Estimated by a model fitted to DFT

{"formula": "Fm-3m HoS(100) on Pbam Bi2Al4O9(001)", "xc": "estimated r²SCAN+rVV10", "remark": "this method failed a lab check: work of separation", "work of separation (WoS) [J/m2]": 1.11}
{"formula": "gold(111)/Ta-terminated 211 MAX-type Ta₂AlC(0001)", "xc": "estimated r²SCAN+rVV10", "remark": "this method has passed no lab check, and failed one on pairs that react", "interfacial cleavage energy [J/m2]": 3.98}
{"formula": "cobalt aluminide (110)/andalusite-type Al₂SiO₅(101)", "xc": "estimated r²SCAN+rVV10", "remark": "this method failed a lab check: a work of adhesion's change between two substrates", "interfacial cleavage energy [J/m2]": 0.96}
{"formula": "Ce(111) on GeO2(100) (rutile structure)", "xc": "estimated r²SCAN+rVV10", "remark": "this method failed a lab check: a work of adhesion's change between two substrates", "interfacial cleavage energy [J/m2]": 4.07}
{"formula": "P-3m1 PtSe2(0001) on C2/m Nb2Se(001)", "xc": "estimated r²SCAN+rVV10", "work of separation (WoS) [J/m2]": 0.81}
{"formula": "cubic ZrMo₂(100)/orthorhombic Ti₉Se₂(010) stack", "xc": "estimated r²SCAN+rVV10", "work of separation (WoS) [J/m2]": 3.35}
{"formula": "trigonal titanium ditelluride (0001)/antifluorite sodium oxide (111) stack", "xc": "estimated r²SCAN+rVV10", "remark": "this method failed a lab check: work of separation", "work of separation (WoS) [J/m2]": 0.42}
{"formula": "orthorhombic nickel monosilicide (011)/cubic TmMg(110) stack", "xc": "estimated r²SCAN+rVV10", "work of separation (WoS) [J/m2]": 3.46}
{"formula": "α-Ti₃AlC₂(0001)/tetragonal dihafnium silicide (101) stack", "xc": "estimated r²SCAN+rVV10", "work of separation (WoS) [J/m2]": 3.69}
{"formula": "aluminum(001)/rock salt-type strontium oxide (001)", "xc": "estimated r²SCAN+rVV10", "remark": "this method failed a lab check: a work of adhesion's change between two substrates", "interfacial cleavage energy [J/m2]": 0.98}
{"formula": "orthorhombic yttrium monosilicide (111)/rhombohedral gallium borate (10-11) stack", "xc": "estimated r²SCAN+rVV10", "remark": "this method failed a lab check: work of separation", "work of separation (WoS) [J/m2]": 1.65}
{"formula": "cubic SrTl(111)/half-Heusler lithium zinc phosphide (110) stack", "xc": "estimated r²SCAN+rVV10", "remark": "this method failed a lab check: work of separation", "work of separation (WoS) [J/m2]": 0.89}
{"formula": "L21 Co₂MnAl(100)/palmierite-type strontium orthovanadate (0001) stack", "xc": "estimated r²SCAN+rVV10", "remark": "this method failed a lab check: work of separation", "work of separation (WoS) [J/m2]": 0.91}
{"formula": "cubic iridium(100)/orthorhombic Y₃Ge₅(001) stack", "xc": "estimated r²SCAN+rVV10", "work of separation (WoS) [J/m2]": 4.47}
{"formula": "Pd(001) on NiSi(210) (MnP structure)", "xc": "estimated r²SCAN+rVV10", "remark": "this method has passed no lab check, and failed one on pairs that react", "interfacial cleavage energy [J/m2]": 4}
{"formula": "hexagonal tantalum disulfide (0001)/tetragonal strontium orthotitanate (001) stack", "xc": "estimated r²SCAN+rVV10", "remark": "this method failed a lab check: work of separation", "work of separation (WoS) [J/m2]": 0.62}
{"formula": "L12 CuAu₃(100)/cubic scandium antimonide (100) stack", "xc": "estimated r²SCAN+rVV10", "work of separation (WoS) [J/m2]": 2.13}
{"formula": "orthorhombic lithium triborate (100)/cubic zinc sulfide (110) stack", "xc": "estimated r²SCAN+rVV10", "work of separation (WoS) [J/m2]": 0.8}
{"formula": "Fm-3m HoTe(100) on Cmce LaOS(201)", "xc": "estimated r²SCAN+rVV10", "remark": "this method failed a lab check: work of separation", "work of separation (WoS) [J/m2]": 1.17}
{"formula": "P63/mmc Re(10-11) on I41/amd SrCu2O2(100)", "xc": "estimated r²SCAN+rVV10", "remark": "this method failed a lab check: work of separation", "work of separation (WoS) [J/m2]": 2.2}
{"formula": "cubic iridium(111)/tetragonal titanium aluminide (110) stack", "xc": "estimated r²SCAN+rVV10", "work of separation (WoS) [J/m2]": 5.31}
{"formula": "R-3m Ti8C5(01-15) on I4/mmm In(001)", "xc": "estimated r²SCAN+rVV10", "work of separation (WoS) [J/m2]": 2.42}
{"formula": "trigonal zirconium ditelluride (0001)/hexagonal nickel nitride (0001) stack", "xc": "estimated r²SCAN+rVV10", "work of separation (WoS) [J/m2]": 1.55}
{"formula": "bcc lithium(110)/tetragonal Nb₅Ge₃(101) stack", "xc": "estimated r²SCAN+rVV10", "work of separation (WoS) [J/m2]": 1.97}
{"formula": "hexagonal Nb₅N₆(0001)/hexagonal LaCu₂(10-10) stack", "xc": "estimated r²SCAN+rVV10", "work of separation (WoS) [J/m2]": 2.57}
{"formula": "cubic xenon(111)/paraelectric barium aluminate (0001) stack", "xc": "estimated r²SCAN+rVV10", "work of separation (WoS) [J/m2]": 0.16}
{"formula": "CsCl-type NdHg(110)/B2 VTc(111) stack", "xc": "estimated r²SCAN+rVV10", "work of separation (WoS) [J/m2]": 3.15}
{"formula": "hexagonal beryllium(0001)/tetragonal strontium peroxide (001) stack", "xc": "estimated r²SCAN+rVV10", "remark": "this method failed a lab check: work of separation", "work of separation (WoS) [J/m2]": 1.81}
{"formula": "cubic cesium lead fluoride (110)/tetragonal lead titanate (100) stack", "xc": "estimated r²SCAN+rVV10", "work of separation (WoS) [J/m2]": 1.32}
{"formula": "hexagonal hafnium(0001)/cation-ordered rock-salt lithium orthoniobate (110) stack", "xc": "estimated r²SCAN+rVV10", "remark": "this method failed a lab check: work of separation", "work of separation (WoS) [J/m2]": 1.56}
{"formula": "cubic iridium(111)/hexagonal cadmium sulfide (0001)B stack", "xc": "estimated r²SCAN+rVV10", "remark": "this method failed a lab check: work of separation", "work of separation (WoS) [J/m2]": 2.16}
{"formula": "rhombohedral HgIn(11-20)/tetragonal CoGa₃(111) stack", "xc": "estimated r²SCAN+rVV10", "work of separation (WoS) [J/m2]": 1.54}